silver niobate–Y$_{0.5}$Bi$_{0.5}$ScO$_3$ heterointerface, coherently strained to (001)-oriented PbSnO$_3$ / an ML model of a dielectric-dependent hybrid + spin-orbit coupling (remark: this method failed a lab check) / conduction-band offset (Y$_{0.5}$Bi$_{0.5}$ScO$_3$ minus AgNbO$_3$): 1.8 eV
β-Al$_{1.5}$In$_{0.25}$Lu$_{0.25}$O$_3$–β-Al$_{1.25}$In$_{0.5}$Ga$_{0.25}$O$_3$ heterointerface, coherently strained to (001)-oriented β-Ga$_2$O$_3$ / an ML model of a dielectric-dependent hybrid + spin-orbit coupling (remark: this method failed a lab check) / conduction-band offset (β-Al$_{1.25}$In$_{0.5}$Ga$_{0.25}$O$_3$ minus β-Al$_{1.5}$In$_{0.25}$Lu$_{0.25}$O$_3$): -0.7 eV
SrSn$_{0.25}$Ti$_{0.75}$O$_3$–La$_{0.5}$Y$_{0.5}$Al$_{0.75}$Lu$_{0.25}$O$_3$ heterointerface, coherently strained to (001)-oriented KTaO$_3$ / an ML model of a dielectric-dependent hybrid + spin-orbit coupling (remark: this method failed a lab check) / conduction-band offset (La$_{0.5}$Y$_{0.5}$Al$_{0.75}$Lu$_{0.25}$O$_3$ minus SrSn$_{0.25}$Ti$_{0.75}$O$_3$): 3.1 eV
β-Al0.5In0.5GaO3/β-In0.25Ga1.75O3 on β-Al0.5In0.25Ga1.25O3(−201) / an ML model of a dielectric-dependent hybrid + spin-orbit coupling (remark: this method failed a lab check) / conduction-band offset (β-In$_{0.25}$Ga$_{1.75}$O$_3$ minus β-Al$_{0.5}$In$_{0.5}$GaO$_3$): -0.2 eV
NaTa$_{0.75}$Sb$_{0.25}$O$_3$–sodium niobate heterointerface, coherently strained to (001)-oriented SrTiO$_3$ / an ML model of a dielectric-dependent hybrid + spin-orbit coupling (remark: this method failed a lab check) / conduction-band offset (NaNbO$_3$ minus NaTa$_{0.75}$Sb$_{0.25}$O$_3$): -0.9 eV
YAl0.25In0.75O3/LaGa0.5Y0.5O3 on BaHf0.75Ge0.25O3(001) / an ML model of a dielectric-dependent hybrid + spin-orbit coupling (remark: this method failed a lab check) / conduction-band offset (LaGa$_{0.5}$Y$_{0.5}$O$_3$ minus YAl$_{0.25}$In$_{0.75}$O$_3$): 1.5 eV
PbZr$_{0.25}$Ge$_{0.75}$O$_3$–strontium stannate heterointerface, coherently strained to (001)-oriented CaHfO$_3$ / an ML model of a dielectric-dependent hybrid + spin-orbit coupling (remark: this method failed a lab check) / conduction-band offset (SrSnO$_3$ minus PbZr$_{0.25}$Ge$_{0.75}$O$_3$): 0.0 eV
La$_{0.5}$Y$_{0.5}$Al$_{0.5}$Sc$_{0.5}$O$_3$–SrZr$_{0.5}$Sn$_{0.5}$O$_3$ heterointerface, coherently strained to (001)-oriented NaNbO$_3$ / an ML model of a dielectric-dependent hybrid + spin-orbit coupling (remark: this method failed a lab check) / conduction-band offset (SrZr$_{0.5}$Sn$_{0.5}$O$_3$ minus La$_{0.5}$Y$_{0.5}$Al$_{0.5}$Sc$_{0.5}$O$_3$): -0.3 eV
β-Al0.75In0.5Ga0.75O3/β-Al1.25In0.5Ga0.25O3 on β-Al1.25Ga0.75O3(−201) / an ML model of a dielectric-dependent hybrid + spin-orbit coupling (remark: this method failed a lab check) / conduction-band offset (β-Al$_{1.25}$In$_{0.5}$Ga$_{0.25}$O$_3$ minus β-Al$_{0.75}$In$_{0.5}$Ga$_{0.75}$O$_3$): 0.5 eV
Ba0.5Ca0.5Zr0.75Sn0.25O3/KTa0.5Nb0.5O3 on NdGaO3(001) / an ML model of a dielectric-dependent hybrid + spin-orbit coupling (remark: this method failed a lab check) / conduction-band offset (KTa$_{0.5}$Nb$_{0.5}$O$_3$ minus Ba$_{0.5}$Ca$_{0.5}$Zr$_{0.75}$Sn$_{0.25}$O$_3$): -2.5 eV
PbSn0.75Ti0.25O3/Ba0.5Sr0.5Zr0.75Sn0.25O3 on LaGaO3(001) / an ML model of a dielectric-dependent hybrid + spin-orbit coupling (remark: this method failed a lab check) / conduction-band offset (Ba$_{0.5}$Sr$_{0.5}$Zr$_{0.75}$Sn$_{0.25}$O$_3$ minus PbSn$_{0.75}$Ti$_{0.25}$O$_3$): 1.6 eV
NaNb$_{0.75}$Sb$_{0.25}$O$_3$–Sr$_{0.5}$Pb$_{0.5}$HfO$_3$ heterointerface, coherently strained to (001)-oriented KNbO$_3$ / an ML model of a dielectric-dependent hybrid + spin-orbit coupling (remark: this method failed a lab check) / conduction-band offset (Sr$_{0.5}$Pb$_{0.5}$HfO$_3$ minus NaNb$_{0.75}$Sb$_{0.25}$O$_3$): 1.4 eV
PbSn$_{0.75}$Ti$_{0.25}$O$_3$–calcium stannate heterointerface, coherently strained to (001)-oriented CaZr$_{0.5}$Ge$_{0.5}$O$_3$ / an ML model of a dielectric-dependent hybrid + spin-orbit coupling (remark: this method failed a lab check) / conduction-band offset (CaSnO$_3$ minus PbSn$_{0.75}$Ti$_{0.25}$O$_3$): 0.4 eV
Na$_{0.5}$Ag$_{0.5}$TaO$_3$–potassium tantalate heterointerface, coherently strained to (001)-oriented LaGaO$_3$ / an ML model of a dielectric-dependent hybrid + spin-orbit coupling (remark: this method failed a lab check) / conduction-band offset (KTaO$_3$ minus Na$_{0.5}$Ag$_{0.5}$TaO$_3$): -0.3 eV
β-Ga$_2$O$_3$–β-AlIn$_{0.25}$Ga$_{0.75}$O$_3$ heterointerface, coherently strained to (010)-oriented β-Al$_{0.5}$Ga$_{1.5}$O$_3$ / an ML model of a dielectric-dependent hybrid + spin-orbit coupling (remark: this method failed a lab check) / conduction-band offset (β-AlIn$_{0.25}$Ga$_{0.75}$O$_3$ minus β-Ga$_2$O$_3$): 0.6 eV
BiAlO$_3$–Ba$_{0.5}$Pb$_{0.5}$HfO$_3$ heterointerface, coherently strained to (001)-oriented Ba$_{0.5}$Sr$_{0.5}$HfO$_3$ / an ML model of a dielectric-dependent hybrid + spin-orbit coupling (remark: this method failed a lab check) / conduction-band offset (Ba$_{0.5}$Pb$_{0.5}$HfO$_3$ minus BiAlO$_3$): 1.8 eV
yttrium orthoaluminate–sodium antimonate heterointerface, coherently strained to (001)-oriented La$_{0.5}$Bi$_{0.5}$AlO$_3$ / an ML model of a dielectric-dependent hybrid + spin-orbit coupling (remark: this method failed a lab check) / conduction-band offset (NaSbO$_3$ minus YAlO$_3$): -3.9 eV
LaInO3/Ba0.5Pb0.5SnO3 on BiScO3(001) / an ML model of a dielectric-dependent hybrid + spin-orbit coupling (remark: this method failed a lab check) / conduction-band offset (Ba$_{0.5}$Pb$_{0.5}$SnO$_3$ minus LaInO$_3$): -2.0 eV
yttrium scandate–CaSn$_{0.75}$Ge$_{0.25}$O$_3$ heterointerface, coherently strained to (001)-oriented BiAlO$_3$ / an ML model of a dielectric-dependent hybrid + spin-orbit coupling (remark: this method failed a lab check) / conduction-band offset (CaSn$_{0.75}$Ge$_{0.25}$O$_3$ minus YScO$_3$): -2.5 eV
YGa$_{0.75}$Lu$_{0.25}$O$_3$–sodium tantalate heterointerface, coherently strained to (001)-oriented La$_{0.5}$Y$_{0.5}$Ga$_{0.25}$Sc$_{0.75}$O$_3$ / an ML model of a dielectric-dependent hybrid + spin-orbit coupling (remark: this method failed a lab check) / conduction-band offset (NaTaO$_3$ minus YGa$_{0.75}$Lu$_{0.25}$O$_3$): -2.0 eV
β-Al1.25Ga0.75O3/β-Al1.5Ga0.5O3 on β-Al0.75In0.5Ga0.75O3(010) / an ML model of a dielectric-dependent hybrid + spin-orbit coupling (remark: this method failed a lab check) / conduction-band offset (β-Al$_{1.5}$Ga$_{0.5}$O$_3$ minus β-Al$_{1.25}$Ga$_{0.75}$O$_3$): 0.2 eV
β-In$_{0.25}$Ga$_{1.75}$O$_3$–β-AlIn$_{0.5}$Ga$_{0.5}$O$_3$ heterointerface, coherently strained to (010)-oriented β-Al$_{0.25}$Ga$_{1.75}$O$_3$ / an ML model of a dielectric-dependent hybrid + spin-orbit coupling (remark: this method failed a lab check) / conduction-band offset (β-AlIn$_{0.5}$Ga$_{0.5}$O$_3$ minus β-In$_{0.25}$Ga$_{1.75}$O$_3$): 0.3 eV
BaZr$_{0.25}$Ti$_{0.75}$O$_3$–Ba$_{0.5}$Sr$_{0.5}$Zr$_{0.75}$Sn$_{0.25}$O$_3$ heterointerface, coherently strained to (001)-oriented Ba$_{0.5}$Ca$_{0.5}$ZrO$_3$ / an ML model of a dielectric-dependent hybrid + spin-orbit coupling (remark: this method failed a lab check) / conduction-band offset (Ba$_{0.5}$Sr$_{0.5}$Zr$_{0.75}$Sn$_{0.25}$O$_3$ minus BaZr$_{0.25}$Ti$_{0.75}$O$_3$): 2.1 eV
BiSc$_{0.5}$In$_{0.5}$O$_3$–calcium hafnate heterointerface, coherently strained to (001)-oriented KTaO$_3$ / an ML model of a dielectric-dependent hybrid + spin-orbit coupling (remark: this method failed a lab check) / conduction-band offset (CaHfO$_3$ minus BiSc$_{0.5}$In$_{0.5}$O$_3$): 1.9 eV